Surrogate-model predictions

| Formula | Symmetry | Case | Theory | E_bind for (Ag_Hf–Ca_Hf) (q = 0) formed from Ag_Hf (q = 0) + Ca_Hf (q = 0) (energy cost of separating the pair) [eV] |
|---|---|---|---|---|
| monoclinic HfO₂ | #14 | substitutional silver impurity at the hafnium site paired with a substitutional calcium impurity at the hafnium site | surrogate DFT-HSE06 | 0.95 |